Estimated by a model fitted to DFT

Calculations on Sc on the Hf site next to W substituting for Hf in HfO2 (Pca21) with estimated HSE06 (remark: shallow levels aren't counted) yield a ε(-4/-5) above the valence band maximum of 5.54 eV.

Calculations on a P_O substitution paired with an extra, interstitial H atom in θ-Al2O3 with ML-predicted HSE06 yield a binding energy of the neutral pair of 4.27 eV.

Calculations on substitutional Be on the C sublattice beside Au on the C site in diamond with ML-HSE06 yield a binding energy (positive if they attract) (Au_C(0) + Be_C(0) → Au_C–Be_C(0)) of 5.82 eV.

Calculations on C substituting for Ga next to the N_O substitutional defect in β-Ga2O3 (C2/m) with estimated HSE06 yield a binding energy (positive if they attract) (C_Ga(+1) + N_O(+3) → C_Ga–N_O(+4)) of 1.48 eV.

Calculations on a complex of substitutional Sc on the Si sublattice and an O atom at an interstitial site in α-quartz SiO2 with estimated HSE06 yield a binding energy, neutral complex from neutral partners of 1.89 eV.

Calculations on the Mg_Sn-V_O pair in litharge-type SnO with ML-HSE06 yield a binding energy, neutral complex from neutral partners of 0.72 eV.

With ML-HSE06, we obtain for Cl on C's site next to Ga on C's site in 4H-SiC a binding energy (positive if they attract) (Cl_C(-1) + Ga_C(-1) → Cl_C–Ga_C(-2)) of 0.1 eV.

With ML-predicted HSE06, we obtain for the Lu_In-Cl_i pair in zinc-blende InP a binding energy (positive if they attract) (Fermi level at mid-gap) of 0.35 eV.

Calculations on C substituting for O paired with Ta in place of one Hf atom in hafnon, HfSiO4 with estimated HSE06 yield a binding energy (positive if they attract) (C_O(-2) + Ta_Hf(-3) → C_O–Ta_Hf(-5)) of -1.25 eV.

With ML-estimated HSE06, we obtain for Ti replacing an Al atom paired with a Li_i interstitial in w-AlN (remark: shallow levels aren't counted) a +1/0 level relative to the VBM of 4.06 eV.

With ML-estimated HSE06, we obtain for the Na_Ti-Li_i pair in anatase TiO2 a binding energy (positive if they attract) (Fermi level at the host's own trapped hole's level) of 0.17 eV.

Calculations on a silver atom occupying a gallium site paired with arsenic on the nitrogen site in wurtzite GaN with surrogate HSE06 yield a binding energy (positive if they attract) (between neutral defects) of 1.29 eV.

With ML-HSE06, we obtain for Mo on Sc's site next to interstitial Ni in bixbyite Sc2O3 a charge-conserving binding energy for Mo_Sc(0) + Ni_i(0) → Mo_Sc–Ni_i(0) of 0.72 eV.

With estimated HSE06, we obtain for substitutional Li on the La site and Nb on the La sublattice on neighbouring sites in hexagonal La2O3 (remark: shallow levels aren't counted) a ε(+2/0) − E_V of 1.15 eV.

With ML-HSE06, we obtain for the Ge_Sn-V_O pair in cassiterite (SnO2) a neutral-state association energy of 0.4 eV.

Calculations on interstitial H next to interstitial Na in cubic BN with surrogate HSE06 yield an association energy for H_i(+1) + Na_i(+1) → H_i–Na_i(+2) of -0.14 eV.

With ML-estimated HSE06, we obtain for Mg on In's site next to P on O's site in cubic In2O3 a binding energy when E_F lies at the host's own trapped hole's level of 2.03 eV.

With ML-estimated HSE06, we obtain for Ca substituting for Hf with an extra H atom between lattice sites as its nearest neighbour in Hf0.5Zr0.5O2 in hafnia's polar orthorhombic form, with Hf and Zr in alternate (001) planes a binding energy (positive if they attract) (Ca_Hf(-2) + H_i(-1) → Ca_Hf–H_i(-3)) of 0.14 eV.

Calculations on substitutional La on the Ga sublattice diffusing with a Ga vacancy in the -3 charge state in GaP (zinc-blende) with surrogate HSE06 yield a migration barrier of 2.53 eV.

Calculations on S on Si's site next to interstitial Si in zinc-blende SiGe (F-43m) (an ordered alloy) with estimated HSE06 yield a Fermi-level-dependent binding energy at the valence band's top of -0.05 eV.

With ML-HSE06, we obtain for Ag on the Si site paired with a Si vacancy, q = +1 in Si (diamond-cubic) a long-range migration barrier of 1.44 eV.

With ML-predicted HSE06, we obtain for a complex of O on the As site and a Te atom occupying an As site in zinc-blende BAs a neutral binding energy of 1.49 eV.

With ML-predicted HSE06, we obtain for P on Si's site next to interstitial Cu in ZrSiO4 (I41/amd) (remark: shallow levels aren't counted) a ε(+2/0) above the valence band maximum of 4.69 eV.

With surrogate HSE06, we obtain for Ti substituting for Si in the first coordination shell of one F atom in place of a host O atom in orthorhombic Si2N2O a pair binding energy at total charge -1 of 1.11 eV.